Surrogate-model predictions

Crystal, Symmetry, Case, Functional, Result
fcc Ag, -, Mg_Ag bound to a nearest-neighbour Ag vacancy, ML-predicted r2SCAN, migration barrier 0.58 eV
zirconia, "P42/nmc, #137", "migration of the vanadium interstitial, tetragonal, q = +3", ML-r²SCAN, migration barrier 2.22 eV
TiO2, I41/amd, "vacancy-mediated Mn_Ti (V_Ti partner) in the -1 charge state, anatase", ML-estimated r2SCAN, diffusion barrier 2.39 eV
germanium, -, O_Ge–V_Ge complex in charge state -2, ML-estimated HSE06, rate-limiting migration barrier 1.33 eV
HfZrO4, -, "0 state of the interstitial Ar atom, ordered ferroelectric", ML-r2SCAN, migration energy 1.52 eV
monoclinic HfO2, -, Ba interstitial in charge state +2, ML-r2SCAN, energy barrier for diffusion (excluding formation) 2.19 eV
YF3, -, "mobile interstitial Hf carrying total charge +4, orthorhombic", ML-predicted HSE06, kinetic barrier to long-range diffusion 2.4 eV
GeO2, -, "Pd_int carrying total charge +1, rutile", ML-predicted r2SCAN, activation energy for migration 0.57 eV
Si3N4, -, "Bi_i, q = +1, β-phase", ML-r2SCAN, migration barrier 0.18 eV
BAs, F-43m, "Au interstitial in charge state +1, zinc-blende", surrogate HSE06, hopping barrier for long-range diffusion 1.12 eV
wurtzite AlN, -, interstitially diffusing Si [+2], ML-r2SCAN, migration barrier 1.35 eV
Al, Fm-3m, "K migration by the vacancy mechanism, fcc, on Al's site, paired with a vacancy of Al", surrogate r2SCAN, migration barrier 1.44 eV
hexagonal La2O3, -, "Br(O) diffusing via V(O), q = +1", ML-estimated HSE06, diffusion barrier 2.7 eV
ZnTe, F-43m, "-1 state of the B_Zn-V_Zn pair, zinc-blende", estimated r2SCAN, energy barrier for diffusion (excluding formation) 1.83 eV
GaAs, F-43m, "Nb hopping via vacancies, zinc-blende, on Ga's site, paired with a vacancy of Ga, charge -1", ML-r2SCAN, migration barrier 2.04 eV
NiSi, Pnma, "H interstitial, orthorhombic", ML-r2SCAN, migration barrier 0.49 eV
rhombohedral LiTaO3, -, interstitially diffusing Ge carrying total charge +4, ML-r2SCAN, migration barrier 2.46 eV
MgO, -, "Se on interstitial sites, q = 0, rock-salt", estimated r2SCAN, migration enthalpy 1.22 eV
BeO, P63mc, "La_i in the +3 charge state, wurtzite", ML-HSE06, long-range migration barrier 2.41 eV
zinc-blende CdTe, -, Au interstitial in charge state +3, ML-r2SCAN, hopping barrier for long-range diffusion 0.88 eV
SiC, P63mc, "vanadium migration by the interstitial mechanism, 4H, charge 0", ML-HSE06 hybrid DFT, migration barrier 2.72 eV
rock-salt TiN, -, Te on Ti moving with a neighbouring V_Ti, estimated r2SCAN, rate-limiting migration barrier 4.14 eV
BN, -, "substitutional Br on the N sublattice diffusing with a N vacancy with charge -1, hexagonal", ML-r2SCAN, kinetic barrier to long-range diffusion 5.56 eV
SiGe, F-43m, "Bi migration by the interstitial mechanism, ordered zinc-blende, charge +1", ML-r2SCAN, rate-limiting migration barrier 1.37 eV